Learned estimates of DFT results

crystal; symmetry; case; functional; remark; result
LaRh2 on β-Ga2O3(100); -; -; ML-r²SCAN with HSE06 band edges; this method failed a lab check; Schottky barrier Φ_n 0.19 eV
glassy Si-Ta-B-O (cation ratio Si:Ta:B = 94:4:2); -; -; ML-r²SCAN+rVV10; a learned potential made the glass; modulus of elasticity 66 GPa
LaZrON glass (36.4 at.% La, 3.6 at.% Zr, 56.4 at.% O and 3.6 at.% N); -; -; ML-r²SCAN; a learned potential made the glass; static relative permittivity 27.1
SrHfSe3; Pmc21; -; ML-r²SCAN; -; electron effective mass 0.48 m₀
As3S4Cl; R3m; -; ML-r²SCAN; -; electronic part of the relative permittivity (ε_el) 6.34
C4H6O7Ca (100) surface; P1; from the bulk band edges; ML-r²SCAN+rVV10; -; ionization potential (IP) 6.84 eV
AgZn7Ca8 (211) surface; Pm-3m; -; ML-GGA-PBEsol; -; surface energy σ 0.76 J/m^2
Cr2CaO7 (100) surface; C2/c; -; ML-r²SCAN+U+rVV10; -; ionization potential (IP) 8.54 eV
ZnSe–ZnSSe (Se content 81.25%) heterointerface (substrate: Zn0.6875Cd0.3125S(110)); -; -; ML-HSE06+SOC; this method failed a lab check; band offset VBM(first layer) − VBM(second layer) 0.13 eV
As solute in Ta at 600 K; -; -; ML-r²SCAN; -; grain-boundary segregation free energy ΔG_seg -1.44 eV
Mg3ZnS4; P-43m; neutral S vacancy, S-rich; ML-r²SCAN; -; formation energy E_f 4.55 eV
PaLi5O5 (001) surface; C2/m; -; ML-r²SCAN; -; ionization potential (IP) 4.37 eV
CoMo2As3; Pnma; -; ML-r²SCAN+rVV10; without LO-TO splitting; highest phonon wavenumber at q = 0 (without LO–TO splitting) 314 cm⁻¹
amorphous Ge24Se59S17; -; -; ML-r²SCAN+rVV10; a learned potential made the glass; modulus of elasticity 12.7 GPa
Al4Pd2Fe (01-12) surface; R-3m; -; ML-r²SCAN; -; workfunction 4.44 eV
HfCu2Se3; Cc; -; ML-r²SCAN; -; electron effective mass 0.73 m₀
Ba0.5Ca0.5TiO3–Sr0.5Pb0.5TiO3 heterointerface (substrate: BaTiO3(001)); -; -; an ML model of a dielectric-dependent hybrid+SOC; this method failed a lab check; band offset CBM(second layer) − CBM(first layer) 0.09 eV
Ga2S3; Cc; tin atom occupying a gallium lattice site; ML-HSE; further charges may be stable; (0/−1) thermodynamic transition level above the valence band edge 1.93 eV
KNa2CrO4; I222; -; ML-r²SCAN+U; -; electron effective mass 9.2 m₀
InAlSb (In content 12.5%)–Al0.5Ga0.5As0.5Sb0.5 heterointerface (substrate: InP(001)); -; -; ML-HSE06+SOC; this method failed a lab check; band offset VBM(first layer) − VBM(second layer) 0.38 eV
Ru(10-10) contact to Ba5Ta4O15(0001); -; -; ML-r²SCAN+rVV10 with HSE06 band edges; this method failed a lab check; Schottky barrier Φ_n 0.43 eV
amorphous SiO2/HfO2 gate stack with 50% B–50% Ta oxide dipole layer; -; -; ML-r²SCAN; "a learned potential made the glass; this method failed a lab check; the HfO2 is largely crystalline"; threshold-voltage change (ΔV_TH) -0.218 V
Cd solute in Ta at 600 K; -; -; ML-r²SCAN; -; grain-boundary segregation free energy ΔG_seg -0.42 eV
ScPt3(100)/CdP2(100); -; -; ML-r²SCAN+rVV10; this method failed a lab check; ideal work of separation 2.29 J/m^2
amorphous Al81La11Sr8 oxide; -; -; ML-r²SCAN+rVV10; a learned potential made the glass; ΔE_form -3.31 eV per atom
Cs3SI; Aem2; for T = 300 K; ML-r²SCAN+rVV10; -; lattice thermal conductivity κ_l in the absence of isotopic disorder 0.38 W m-1 K-1
MgSiScON glass (24.1 at.% Mg, 17.8 at.% Si, 2.7 at.% Sc, 38.8 at.% O and 16.6 at.% N); -; -; ML-r²SCAN; a learned potential made the glass; predicted band gap including tail states 3.17 eV
crystalline IrRu on amorphous HfO2 with 7 O/nm² between them; -; -; ML-r²SCAN; "a learned potential made the glass; this method failed a lab check"; gate electrode EWF 5.85 eV
amorphous SiO2/HfO2 gate stack with 75% Ce–25% Mo oxide dipole layer; -; -; ML-r²SCAN; "a learned potential made the glass; this method failed a lab check; the HfO2 is largely crystalline"; threshold-voltage change (ΔV_TH) -0.474 V
Pmmn Ag3Sn(100) on Pnma CaSc2O4(100); -; -; ML-r²SCAN+rVV10; this method failed a lab check; ideal work of separation 0.76 J/m^2
Fe2Ca3O6; I4/mmm; calcium on the iron site; ML-HSE; further charges may be stable; (0/−1) thermodynamic transition level above the valence band edge 0.52 eV
PtCoO2(0001) contact to TeO2(101); -; -; ML-r²SCAN+rVV10 with HSE06 band edges; this method failed a lab check; Schottky barrier Φ_n 2.04 eV